crystal & space group & case & theory & remark & result \\
\hline
HCoPdO$_{4}$ & Imma, orthorhombic & T/K = 300 & ML-r2SCAN+U & - & lattice contribution to thermal conductivity in the isotopically pure limit 50 W/m·K \\
Ti5Si3 on GaN(10-10) & - & - & ML-r2SCAN with HSE06 band edges & this method failed a lab check & electron barrier height 0.7 eV \\
Ag(111) on RuO$_{2}$(100) & - & - & ML-r2SCAN+rVV10 & this method failed a lab check & interfacial work of separation 1.2 J/m^2 \\
Ca$_{4}$LaBiTe$_{4}$ & I4/m, tetragonal & - & ML-r2SCAN & - & bulk modulus 40 GPa \\
a-Si–Sc–La–O (24.3 at.% Si, 5.6 at.% Sc, 5.3 at.% La and 64.9 at.% O) & - & - & ML-HSE06 & a learned potential made the glass & predicted band gap including tail states 5.8 eV \\
MgHfZr$_{2}$N & P4/mmm, tetragonal & - & ML-r2SCAN & - & shear elastic modulus 77 GPa \\
Al2SbAs & I-42d & C on As's site & ML-r2SCAN+rVV10 with HSE06 band edges & further charges may be stable & (0/1−) defect level above the top of the valence band 0.0 eV \\
AlSb(110) covered by Yb & - & - & ML-r2SCAN & - & energy per unit interface area -1.8 J/m^2 \\
CuFeRh$_{4}$Se$_{8}$ & F-43m, cubic & - & ML-HSEsol & without LO-TO splitting & highest phonon wavenumber at q = 0 (without LO–TO splitting) 276 1/cm \\
BaOsO4 & P-1 & at 300 K & ML-r2SCAN & - & lattice contribution to thermal conductivity in the isotopically pure limit 1.4 W/m·K \\
face-centered cubic Au(111)/hexagonal GaN(0001)A, lattice match 3 & - & - & ML-r2SCAN+rVV10 with HSE06 band edges & this method failed a lab check & electron barrier height 1.0 eV \\
amorphous Ni79Y12Ge9 oxide & - & - & ML-r2SCAN & a learned potential made the glass & static relative permittivity 13 \\
Sr$_{2}$ZnP$_{2}$ & Ibam, orthorhombic & - & ML-r2SCAN and r2SCAN+rVV10 & - & ε$_{∞}$ 7.9 \\
CoReNiPtF$_{12}$ & C2/m, monoclinic & - & ML-r2SCAN+rVV10 & - & hole effective mass m$_{h}$* 12 m0 \\
PrY2LuO6 & I-4 & - & ML-r2SCAN & - & static ε$_{r}$ 23 \\
orthorhombic Sb$_{2}$S$_{3}$(100)/tetragonal ThOTe(001) interface & - & - & ML-r2SCAN+rVV10 with HSE06 band edges & - & ΔE$_{v}$ (Sb$_{2}$S$_{3}$ relative to ThOTe) -0.4 eV \\